Machine-learning estimates, not calculations

1. rutile GeO2 [P42/mnm], vacancy of O next to interstitial Li: ML-HSE06 binding energy (positive if they attract) (v_O(0) + Li_i(+1) → v_O–Li_i(+1)) 0.69 eV
2. wurtzite ZnO [P63mc], B on Zn's site next to Si on Zn's site: ML-estimated HSE06 binding energy (positive if they attract) (B_Zn(+1) + Si_Zn(+2) → B_Zn–Si_Zn(+3)) -0.72 eV
3. monoclinic hafnia, F–Ni complex (F_i–Ni_i): ML-HSE06 binding energy (positive if they attract) (Fermi level at the host's own trapped hole's level) -0.55 eV
4. β-gallium(III) oxide, C–N complex (C_Ga–N_O): ML-HSE06 binding energy (positive if they attract) (C_Ga(+1) + N_O(0) → C_Ga–N_O(+1)) 0.77 eV
5. diamond cubic Si [Fd-3m], F on Si's site next to interstitial C: ML-estimated HSE06 binding energy (positive if they attract) (F_Si(0) + C_i(0) → F_Si–C_i(0)) 3.22 eV
6. low quartz (silica), Be–P complex (Be_Si–P_Si): surrogate HSE06 binding energy (positive if they attract) (Be_Si(0) + P_Si(+1) → Be_Si–P_Si(+1)) 0.58 eV
7. alpha-gallium nitride, La–Li complex (La_Ga–Li_Ga): ML-predicted HSE06 binding energy (positive if they attract) (between neutral defects) 0.93 eV
8. corundum (aluminum oxide), Te–O complex (Te_O–O_i): ML-predicted HSE06 binding energy (positive if they attract) (Te_O(+3) + O_i(+1) → Te_O–O_i(+4)) 1.57 eV
9. rutile titanium dioxide, Si–vacancy complex (Si_Ti–V_O): ML-estimated HSE06 binding energy (positive if they attract) (between neutral defects) -0.23 eV
10. zinc-blende indium phosphide [F-43m, #216], N–Ni complex (N_P–Ni_i): estimated HSE06 binding energy (positive if they attract) (N_P(0) + Ni_i(+2) → N_P–Ni_i(+2)) 0.08 eV
11. InGaZnO4 [P2/m], Li on Zn's site next to W on Zn's site, an ordered alloy: ML-estimated HSE06 binding energy (positive if they attract) (Li_Zn(-1) + W_Zn(+3) → Li_Zn–W_Zn(+2)) 1.18 eV
12. germanium-I, Cu–Sb complex (Cu_Ge–Sb_Ge): ML-HSE06 binding energy (positive if they attract) (Cu_Ge(-3) + Sb_Ge(+1) → Cu_Ge–Sb_Ge(-2)) 1.04 eV
13. zinc-blende gallium phosphide, Cl–Fe complex (Cl_P–Fe_Ga): ML-estimated HSE06 binding energy (positive if they attract) (between neutral defects) 1.77 eV
14. 4H-silicon carbide, Mg–N complex (Mg_C–N_i): ML-HSE06 binding energy (positive if they attract) (Mg_C(+2) + N_i(+1) → Mg_C–N_i(+3)) 1.63 eV
15. bixbyite In2O3 [Ia-3], Li on In's site next to Si on In's site: estimated HSE06 binding energy (positive if they attract) (Fermi level at the conduction band's bottom) 1.09 eV
16. rock-salt magnesium oxide, Mn–Ti complex (Mn_Mg–Ti_Mg): surrogate HSE06 binding energy (positive if they attract) (Mn_Mg(0) + Ti_Mg(+2) → Mn_Mg–Ti_Mg(+2)) 0.22 eV
17. wurtzite aluminum nitride, Sr–Y complex (Sr_Al–Y_Al): ML-predicted HSE06 binding energy (positive if they attract) (between neutral defects) 0.05 eV
18. BN [F-43m], C on B's site next to Si on B's site: ML-HSE06 binding energy (positive if they attract) (Fermi level at mid-gap) -0.78 eV